# Predictions of a model fitted to DFT for materials that may not exist (not first-principles results)

When AlAs0.8125Sb0.1875/In0.3125Al0.25Ga0.4375P on In0.25Al0.75As0.25P0.75(001) is calculated with ML-HSE06 + SOC, the predicted band gap of the first layer is 1.46 eV. We ran ML-HSE06 + SOC on the InGaSb (In fraction 0.25)/In$_{0.375}$Al$_{0.625}$As$_{0.625}$Sb$_{0.375}$ heterojunction, pseudomorphic on GaSb(110) and found that its predicted band gap of the first layer is 0.417 eV. We ran ML-HSE06 + SOC on the InGaSb (In fraction 0.3125)/AlSb heterojunction, pseudomorphic on InAs(110) and found that its predicted band gap of the first layer is 0.381 eV. When the InAs/GaAsSb (Sb fraction 0.6875) heterojunction, pseudomorphic on In$_{0.75}$Al$_{0.25}$As(001) is calculated with ML-HSE06 + SOC, the predicted band gap of the first layer is 0.321 eV. We ran ML-HSE06 + SOC on the HgCdSe (Hg fraction 0.625)/InAs heterojunction, pseudomorphic on GaSb(001) and found that its predicted band gap of the first layer is 0.263 eV. We ran ML-HSE06 + SOC on the AlP/Al$_{0.125}$Ga$_{0.875}$As$_{0.9375}$P$_{0.0625}$ heterojunction, pseudomorphic on GaAs(001) and found that its predicted band gap of the first layer is 1.88 eV. We ran ML-HSE06 + SOC on the SiGe (Ge fraction 0.4375)/SiGe (Ge fraction 0.5) heterojunction, pseudomorphic on Ge(001) and found that its predicted band gap of the first layer is 0.62 eV. When In0.625Al0.375As/Al0.4375Ga0.5625As0.25Sb0.75 on InP(001) is calculated with ML-HSE06 + SOC, the predicted band gap of the first layer is 1.14 eV. We ran ML-HSE06 + SOC on the In$_{0.125}$Al$_{0.5625}$Ga$_{0.3125}$Sb/AlAs heterojunction, pseudomorphic on InP(001) and found that its predicted band gap of the first layer is 0.84 eV. When the InAlN (In fraction 0.0625)/InGaN (In fraction 0.0625) heterojunction, pseudomorphic on ZnO(0001) is calculated with ML-HSE06 + SOC, the predicted band gap of the first layer is 4.46 eV. We ran ML-HSE06 + SOC on the InGaP (In fraction 0.8125)/InAlP (In fraction 0.5625) heterojunction, pseudomorphic on In$_{0.9375}$Ga$_{0.0625}$P(110) and found that its predicted band gap of the first layer is 1.39 eV. We ran ML-HSE06 + SOC on the Al$_{0.875}$Ga$_{0.125}$As$_{0.5}$P$_{0.5}$/GaAsP (P fraction 0.5625) heterojunction, pseudomorphic on GaAs$_{0.375}$P$_{0.625}$(001) and found that its predicted band gap of the first layer is 2.00 eV. We ran ML-HSE06 + SOC on the GeSn (Sn fraction 0.125)/GaAs heterojunction, pseudomorphic on GaAs$_{0.875}$P$_{0.125}$(001) and found that its predicted band gap of the first layer is 0.317 eV. When the GaAsP (P fraction 0.125)/InAlP (In fraction 0.75) heterojunction, pseudomorphic on GaAs(001) is calculated with ML-HSE06 + SOC, the predicted band gap of the first layer is 1.41 eV. When the InGaAs (In fraction 0.375)/GaAsP (P fraction 0.9375) heterojunction, pseudomorphic on In$_{0.25}$Al$_{0.75}$P(001) is calculated with ML-HSE06 + SOC, the predicted band gap of the first layer is 0.84 eV. We ran ML-HSE06 + SOC on the GaP/AlGaSb (Al fraction 0.25) heterojunction, pseudomorphic on GaSb(110) and found that its predicted band gap of the first layer is 0.280 eV. When the InAlP (In fraction 0.9375)/In$_{0.6875}$Ga$_{0.3125}$As$_{0.5625}$P$_{0.4375}$ heterojunction, pseudomorphic on InP(001) is calculated with ML-HSE06 + SOC, the predicted band gap of the first layer is 1.49 eV. When the InP/InGaAs (In fraction 0.75) heterojunction, pseudomorphic on InAs(001) is calculated with ML-HSE06 + SOC, the predicted band gap of the first layer is 0.99 eV. We ran ML-HSE06 + SOC on the Hg$_{0.3125}$Cd$_{0.25}$Mg$_{0.4375}$S/HgZnS (Hg fraction 0.6875) heterojunction, pseudomorphic on Cd$_{0.4375}$Mg$_{0.5625}$S(001) and found that its predicted band gap of the first layer is 2.23 eV. When the Ge/In$_{0.5}$Al$_{0.4375}$Ga$_{0.0625}$As heterojunction, pseudomorphic on GaAs(110) is calculated with ML-HSE06 + SOC, the predicted band gap of the first layer is 0.70 eV. When the InGaP (In fraction 0.1875)/InGaP (In fraction 0.9375) heterojunction, pseudomorphic on GaAs(110) is calculated with ML-HSE06 + SOC, the predicted band gap of the first layer is 1.88 eV. When the InP/In$_{0.3125}$Al$_{0.375}$Ga$_{0.3125}$As heterojunction, pseudomorphic on InP(001) is calculated with ML-HSE06 + SOC, the predicted band gap of the first layer is 1.38 eV. When the InGaAs (In fraction 0.9375)/InAlAs (In fraction 0.625) heterojunction, pseudomorphic on InAs(001) is calculated with ML-HSE06 + SOC, the predicted band gap of the first layer is 0.270 eV. We ran ML-HSE06 + SOC on the CdS/Zn$_{0.875}$Cd$_{0.125}$S$_{0.5}$Te$_{0.5}$ heterojunction, pseudomorphic on InP(110) and found that its predicted band gap of the first layer is 2.10 eV. We ran ML-HSE06 + SOC on InP/Hg0.3125Zn0.6875Se on ZnSe(001) and found that its predicted band gap of the first layer is 1.40 eV. When the ZnCdSe (Zn fraction 0.3125)/InAlAs (In fraction 0.875) heterojunction, pseudomorphic on GaSb(001) is calculated with ML-HSE06 + SOC, the predicted band gap of the first layer is 1.43 eV. We ran ML-HSE06 + SOC on the Hg$_{0.6875}$Zn$_{0.3125}$Se$_{0.0625}$Te$_{0.9375}$/AlSb heterojunction, pseudomorphic on CdTe(001) and found that its predicted band gap of the first layer is 0.147 eV. We ran ML-HSE06 + SOC on the AlAsP (P fraction 0.1875)/GaPSb (Sb fraction 0.4375) heterojunction, pseudomorphic on InP(001) and found that its predicted band gap of the first layer is 1.59 eV. When the AlGaAs (Al fraction 0.3125)/In$_{0.5}$Al$_{0.125}$Ga$_{0.375}$As heterojunction, pseudomorphic on GaAs(001) is calculated with ML-HSE06 + SOC, the predicted band gap of the first layer is 1.72 eV. When the GaAs/In$_{0.1875}$Al$_{0.8125}$As$_{0.3125}$P$_{0.6875}$ heterojunction, pseudomorphic on Ge(110) is calculated with ML-HSE06 + SOC, the predicted band gap of the first layer is 1.31 eV. When ZnSe0.375Te0.625/In0.1875Ga0.8125As0.5625Sb0.4375 on InP(001) is calculated with ML-HSE06 + SOC, the predicted band gap of the first layer is 1.85 eV. We ran ML-HSE06 + SOC on the InGaAs (In fraction 0.375)/In$_{0.3125}$Al$_{0.6875}$As$_{0.8125}$Sb$_{0.1875}$ heterojunction, pseudomorphic on GaAs(110) and found that its predicted band gap of the first layer is 0.85 eV.